Surrogate-model predictions for known or invented materials:

Within ML-r²SCAN+rVV10, MnAl(001) on LiNbO3(11-20) (remark: this method failed a lab check) is found to have a separation work of 1.88 J m-2. Within ML-r²SCAN+rVV10, CuZnSeBr in R3m is found to have a direction-averaged phonon thermal conductivity of the isotopically pure crystal at room temperature from the Boltzmann transport equation with r2SCAN of 3.8 W/mK. Cr(110) on ThO2(111) (fluorite structure) was studied in ML-r²SCAN+rVV10 (remark: this method failed a lab check), where its ideal work of separation (W_sep) equals 1.63 J m-2. Within ML-r²SCAN+rVV10 with HSE06 band edges, monolayer GaTe on RhTe2 (remark: this method failed a lab check) is found to have an electron barrier height of 1.07 eV. Within ML-r²SCAN+rVV10, a C10H8Br2N2Zn(11-1) slab in C2/c is found to have a surface energy σ of 0.15 J m-2. Within ML-r2SCAN, a MgNbPd2(111) slab in P4/mmm is found to have an electron work function of 4.28 eV. Within ML-r²SCAN+rVV10 with HSE06 band edges, the As(0001)–α-In2Se3 monolayer (octahedral In down) interface (remark: this method failed a lab check) is found to have an electron barrier height of -0.32 eV. The (110) surface of ZnCrNOF6 in Pnma was studied in ML-r2SCAN, where its surface energy σ equals 0.37 J m-2. Within ML-r2SCAN, Ta6Y2N in I4/mmm is found to have an ω_p of 3.71 eV. Within ML-r²SCAN+rVV10, amorphous Si74P26 oxynitride with 20% N (remark: a learned potential made the glass) is found to have a formation energy of -2.37 eV per atom. Within ML-r²SCAN+rVV10 with HSE06 band edges, Cl replacing S (ClS) in Cd4TeSe2S in I-42m (in the growth that favours it most) (remark: further charges may be stable) is found to have a defect formation energy with E_F halfway between the VBM and CBM of -0.11 eV. amorphous boron tantalum zirconium oxide (Ta/(B+Ta+Zr) = 0.2, Zr/(B+Ta+Zr) = 0.07) was studied in ML-r²SCAN+rVV10 (remark: a learned potential made the glass), where its formation energy equals -2.70 eV per atom. Within ML-r2SCAN, Ti6OTa5 in C2/m is found to have a bulk modulus B_0 of 160 GPa. Within ML-r2SCAN, a-Al2O3 with a crystalline Ta3RhN4 metal gate (remark: a learned potential made the glass) is found to have an unrelaxed W_ad of 1.15 J m-2. Within ML-r²SCAN+rVV10, Na2Ce2Ag2Te3S3 in C2/c is found to have a heat of formation of -1.28 eV per atom. HfSe3(001) on AlGaAs2(001) [zincblende (100)] was studied in ML-r²SCAN+rVV10 with HSE06 band edges, where its band offset VBM(HfSe3) − VBM(AlGaAs2) equals -0.54 eV. Within ML-r²SCAN+rVV10, amorphous Zr-H (18 at.% H, balance Zr, ρ = 1.868 g/cm³) (remark: a learned potential made the glass) is found to have a formation energy of -0.08 eV per atom. Within ML-r²SCAN+rVV10, amorphous Sn56Si23Te21 oxide (remark: a learned potential made the glass) is found to have a formation energy of -1.88 eV per atom. Within ML-r²SCAN+U, SnMoO2F6 in Amm2 is found to have an average electron effective mass of 5.5 m₀. The (311) surface of Ni3Rh4 in C2/m was studied in ML-r2SCAN, where its surface energy σ equals 2.09 J m-2. the ZnO(0001)–HfNi2Ga interface was studied in ML-r2SCAN, where its interfacial energy equals -1.91 J m-2. Within ML-HSE06 + SOC, the junction between In0.125Al0.6875Ga0.1875P0.625Sb0.375 and InAs1−xPx (x = 0.5) (substrate: In0.6875Ga0.3125As(001)) (remark: this method failed a lab check) is found to have a band offset CBM(InAs0.5P0.5) − CBM(In0.125Al0.6875Ga0.1875P0.625Sb0.375) of -0.59 eV. an YAlS3(001) slab in I4_1/amd was studied in ML-r2SCAN, where its surface energy σ equals 0.46 J m-2. Within ML-HSE06, Br on S's site in SrY2S4 in Cmcm (remark: further charges may be stable) is found to have a (1+/0) CTL above the VBM of 2.21 eV.